Machine-learning estimates, not calculations

monoclinic HfO2 (P21/c), nearest-neighbor pair of interstitial Hf and Si on the Hf site; ML-HSE06; binding energy (positive if they attract) (Fermi level at the conduction band's bottom) 1.91 eV
zinc blende silicon carbide, interstitial hydrogen atom paired with a vanadium atom occupying a carbon lattice site; ML-predicted HSE06; Eb (positive if bound) for vanadium_{C}⁺ + H_{i}⁻ -> (vanadium_{C}-H_{i})⁰ 1.52 eV